Estimates from a network trained on simulations for real and hypothetical materials (not first-principles results)

- CuAlP₂Se₆ bilayer: ML-r²SCAN+rVV10 (remark: this method failed a lab check) work of separation 0.270 J/m²
- CdHBr bilayer: ML-r²SCAN+rVV10 (remark: this method failed a lab check) work of separation 0.220 J/m²
- bilayer Ni2SbTe2: ML-r²SCAN+rVV10 (remark: this method failed a lab check) work of separation 0.423 J/m²
- InGeTe₃ bilayer: ML-r²SCAN+rVV10 (remark: this method failed a lab check) work of separation 0.264 J/m²
- AuSe bilayer: ML-r²SCAN+rVV10 (remark: this method failed a lab check) work of separation 0.400 J/m²
- bilayer In2Te5 (group 15): ML-r²SCAN+rVV10 (remark: this method failed a lab check) work of separation 0.283 J/m²
- CuSe₂Cl bilayer: ML-r²SCAN+rVV10 (remark: this method failed a lab check) work of separation 0.284 J/m²
- ZrTiTe₄ bilayer: ML-r²SCAN+rVV10 (remark: this method failed a lab check) work of separation 0.343 J/m²
- bilayer HfNCl: ML-r²SCAN+rVV10 (remark: this method failed a lab check) work of separation 0.251 J/m²
- Ta₃Br₈ bilayer: ML-r²SCAN+rVV10 (remark: this method failed a lab check) work of separation 0.238 J/m²
- bilayer GeO: ML-r²SCAN+rVV10 (remark: this method failed a lab check) work of separation 0.439 J/m²
- PoSe₃ bilayer: ML-r²SCAN+rVV10 (remark: this method failed a lab check) work of separation 0.324 J/m²